Formula	Space group	Functional	Remark	Predicted least direct gap [eV]
MnAl₂GaO₆	Pbcn	ML-r²SCAN+U	-	1.6
GaBe₂Hg₂CuTe₆	C2	ML-HSE06	-	1.5
Hf₃Ba₂Si₉O₂₆	P-1	ML-GW (G₀W₀@r²SCAN)	-	8.3
PbLa₂CaO₆	P-1	ML-r²SCAN+U	-	2.9
Al₅Ba₄SiAsO₁₂	I-4	ML-HSE06	-	3.0
Sn₃Sb₂Se₆	P-3	ML-HSE06	-	0.7
Nd₄Si₂O₇Te₂S	I4₁/amd	ML-HSE06	4f levels left out	2.7
In₂Sc₂K₃I₆Br₃	P2₁	ML-r²SCAN+rVV10	-	1.8
Zn₂As₂O₇ (zinc pyroarsenate)	C2/m	ML-r2SCAN	-	3.0
Ge₉H₁₀As₄O₃	P-1	ML-r²SCAN+rVV10	-	2.0
Mn₂Bi₃SbSeS₇	P2₁/m	ML-r²SCAN+rVV10	-	0.9
HgSrNaRbSbAs	Pmc2₁	ML-HSE06	-	0.5
MgBa₃O₅	I4/mcm	ML-HSE06	-	3.5
NpKRb₂O₄	C2/m	ML-r2SCAN	-	1.3
AgCaAsS₄	I-4	ML-HSE06	-	2.9
Mo₃YCsO₈	R-3m	ML-r²SCAN+rVV10	-	0.8
ZnEr₂K₅Cl₁₃	P4	ML-r²SCAN+rVV10	4f levels left out	5.0
Ga₂Be₃C₃	Cmmm	ML-HSE06	-	1.6
TlRb₂Cs₃F₆	C2/m	ML-r²SCAN+rVV10	-	4.7
BaSrLa2Ag2Se6	P1	ML-r²SCAN+rVV10	-	1.9
Ra4SrO5	R-3m	ML-HSE06	-	3.4
Na₆Zn₂O₈	P-1	ML-HSE06	-	3.3
NbTlFr₂O₄	Imm2	ML-HSE06	-	5.0
AlKP₂S₇	C2	ML-HSE06	-	3.5